Surrogate-model predictions

| Compound | Method | Remark | Work per unit area to separate the interface into two free surfaces [J/m²] |
|---|---|---|---|
| Pm-3m ScAl₃ (111)/P6₃/mmc Ti (0001) junction | surrogate r2SCAN+rVV10 | - | 3.78 |
| Im-3m W(110) on P42/nmc HfO2(101) | surrogate r2SCAN+rVV10 | this method failed a lab check: work of separation | 1.82 |
| P2₁/c MoO₂ (100)/P2₁/c Bi₂O₃ (010) junction | surrogate r2SCAN+rVV10 | this method failed a lab check: work of separation | 0.77 |
| F-43m CuBr (110)/Cc Cu₂GeSe₃ (010) junction | surrogate r2SCAN+rVV10 | - | 0.65 |
| Pnma TaVO5(010) on P-3m1 CaZn2P2(0001) | surrogate r2SCAN+rVV10 | - | 0.58 |
| Im-3m Ta(111) on I4/mcm TlSe(100) | surrogate r2SCAN+rVV10 | this method failed a lab check: work of separation | 2.84 |
| Pm-3m TbZn (111)/P-3m1 SrMg₂As₂ (10-11) junction | surrogate r2SCAN+rVV10 | this method failed a lab check: work of separation | 1.41 |
| P6/mmm YbSi₂ (11-21)/Im-3m Ta (110) junction | surrogate r2SCAN+rVV10 | - | 3.7 |
| Pn-3m SiC₂N₄ (100)/Pm-3m KZnF₃ (100) junction | surrogate r2SCAN+rVV10 | - | 0.75 |
| Fm-3m GeTe (111)/Fm-3m SrO (100) junction | surrogate r2SCAN+rVV10 | - | 0.67 |
| Cmcm V₂B₃ (010)/Fm-3m ThGe (100) junction | surrogate r2SCAN+rVV10 | - | 4.01 |
| Pbcn V2C(010) on Cmcm TiSi2(001) | surrogate r2SCAN+rVV10 | - | 3.69 |